compound  space group  system  theory  defect formation energy [eV]
monoclinic Mo5W7  C2/m  neutral vacant Mo site, Mo-rich  ML-r2SCAN  3.24
C10H8O2  P-1  neutral O vacancy, O-rich  ML-r2SCAN  3.14
cubic W3TiN4  Pm-3m  neutral vacant N site, N-rich  ML-r2SCAN  -0.49
BaGeSe2  P1  neutral Se vacancy, Se-rich  ML-r2SCAN+rVV10  2.25